Neural-network predictions for known or invented materials.

Formula  Method  Unrelaxed work of separation W_sep [J m-2]
As(0001)/single-layer ZrSe2  ML-r²SCAN+rVV10  0.30
monolayer antimonene on HfN(100)  ML-r²SCAN+rVV10  1.75
Cd(10-10)/single-layer Sb2Te3  ML-r²SCAN+rVV10  0.45
monolayer α-In2Se3 (octahedral In down) on Co(0001)  ML-r²SCAN+rVV10  2.21
Pt(111)/single-layer MoTe2  ML-r²SCAN+rVV10  1.41
Ir(110)/single-layer ZrNCl  ML-r²SCAN+rVV10  0.64
monolayer PtS2 on ZrSiS  ML-r²SCAN+rVV10  0.28
VN(100)/single-layer GeS  ML-r²SCAN+rVV10  0.80
As(01-12)/single-layer SnS  ML-r²SCAN+rVV10  0.41
Zn(0001)/single-layer WSSe (Se side down)  ML-r²SCAN+rVV10  0.43
1T-TaSe2/single-layer α-In2Se3 (tetrahedral In down)  ML-r²SCAN+rVV10  0.25
Ir(111)/single-layer PdS2  ML-r²SCAN+rVV10  1.95